Within ML-DFT-r2SCAN, the (10-11) surface of ZrNiCd in P-62m is found to have a WF of 3.86 eV.
The (0001) surface plane of Zr4PN2S in #187 was studied in ML-DFT-r2SCAN, where its surface formation energy equals 1.51 J/m².
LiAlO2(100) (γ-LiAlO2 structure) with an Ag(001) overlayer was studied in ML-r²SCAN+rVV10 with HSE06 band edges, where its Schottky barrier Φn equals 2.30 eV.
Within ML-r²SCAN+U+rVV10, the chromium oxide CrO in #59 is found to have a B0 of 110 GPa.
Within an ML model of a dielectric-dependent hybrid + spin-orbit coupling, the interface of β-AlIn0.25Ga0.75O3 with β-Ga2O3, (001) orientation, at the in-plane lattice constant of β-AlGaO3 (remark: this method failed a lab check) is found to have a conduction band offset (second layer relative to the first layer) of -0.52 eV.
amorphous La0.49Hf0.47Ta0.04O1.775 was studied in ML-r²SCAN with HSE06's shift (remark: a learned potential made the glass; this method failed a lab check), where its estimated Tauc band gap equals 5.32 eV.
Within ML-DFT-r2SCAN, LaY5Ga4FeSi2Ru in #99 is found to have a shear modulus of 44.5 GPa.
Within ML-r²SCAN+rVV10 with HSE06 band edges, a strontium atom occupying a silver lattice site in Ag2In2SeS3 in #5 (at the defect's most favorable μ limit) (remark: further charges may be stable) is found to have a formation energy with the Fermi level at midgap of 1.02 eV.